Estimated by a model fitted to DFT

crystal; theory; work of separation per unit area [J/m^2]
Ca2Sn (001) (Pnma) on top of SnS (100) (Pnma); ML-estimated r2SCAN+rVV10; 0.84